A fitted model's guesses for known or invented materials

When a HfRh$_{3}$/indium arsenide (001) Schottky contact is calculated with ML-r²SCAN with HSE06 band edges (remark: this method failed a lab check), the n-type Schottky barrier height is -0.30 eV.
We ran ML-r²SCAN with HSE06 band edges on Ba on Cs's site in Cs3AsTe3 in P21/c (in the growth that favours it most) (remark: further charges may be stable) and found that its defect formation energy with E$_{F}$ halfway between the VBM and CBM is 0.67 eV.
We ran ML-r²SCAN+rVV10 on a-As$_{8}$S$_{47}$Se$_{45}$ (remark: a learned potential made the glass) and found that its formation energy E$_{f}$ is 0.09 eV atom⁻¹.
When Hf3Rh2Si3 in R-3m is calculated with ML-r²SCAN+rVV10, the modulus of elasticity in shear is 84 GPa.